# Values estimated by a neural network for materials that may not exist (not simulated directly)

Compound	Symmetry	Theory	Volume-normalized absorption cross section of a small nanosphere in water (700–1350 nm) [μm²/μm³]
Sr₄PdI₃ (strontium palladium iodide)	Pmm2, #25	ML-r²SCAN	11